Machine-learning estimates for real and hypothetical materials (not first-principles results):

* largely disordered LaRe/a-ZrO2 stack: ML-r2SCAN (remark: a learned potential made the glass) unrelaxed work of separation 4.1 J/m²
* V2Ru5AlB2 (space group P4/mbm): ML-r2SCAN bulk modulus 282 GPa
* GaAs/MgS0.5Te0.5 on AlSb(001): ML-HSE06 + spin-orbit coupling (remark: this method failed a lab check) conduction-band edge of MgS0.5Te0.5 above that of GaAs 1.4 eV
* GaAs0.5625Sb0.4375/MgS on AlAs0.8125P0.1875(001): ML-HSE06 + spin-orbit coupling (remark: this method failed a lab check) valence-band edge of GaAs0.5625Sb0.4375 above that of MgS 2.5 eV
* MgOxNy glass (O:N = 12:88): ML-r2SCAN (remark: a learned potential made the glass) zero-frequency dielectric constant 12
* Ag3NbS4 (space group P-43m), W on Nb's site: ML-r2SCAN+rVV10 with HSE06 band edges (remark: further charges may be stable) acceptor ionization energy (-1/0) 2.4 eV
* Ca2Mg(BO3)2 (space group R-3m), Rh(B) defect: ML-r2SCAN with HSE06 band edges (remark: further charges may be stable) acceptor ionization energy (-1/0) 3.8 eV
* Ca6GaN5 (space group P63/mcm), La(Ca) defect, in the growth environment that most promotes this defect: ML-r2SCAN with HSE06 band edges (remark: further charges may be stable) formation energy with the Fermi level at midgap -0.6 eV